Output of a DFT surrogate for possibly hypothetical materials

ML-DD-RSH-CAM with spin-orbit coupling run on MgHgCd2S4 (I-42m) finished: predicted VBM–CBM gap = 2.8 eV
ML-PBE0 run on Sc4In2PtSeS9O5 (Pc) finished: predicted VBM–CBM gap = 2.3 eV
ML-HSE06+D3 run on YIn(AsO4)2 (I-4m2, #119) finished: predicted VBM–CBM gap = 4.7 eV
ML-HSE06 run on CuAl3O5 (P21/m) finished: predicted VBM–CBM gap = 3.9 eV
ML-DD-r²SCANH run on HfSi31C32 (P-43m) finished: predicted VBM–CBM gap = 2.6 eV
ML-HSE06 run on KAg2LiFe2Ti2Si8O24 (Cc) finished: predicted VBM–CBM gap = 2.8 eV
ML-HSE06 run on SrPb2TeSe2 (P-3m1, #164) finished: predicted VBM–CBM gap = 1.7 eV
ML-HSE06 run on ordered CaMg0.5Zn0.5H3F (Cmcm, #63) finished: predicted VBM–CBM gap = 3.8 eV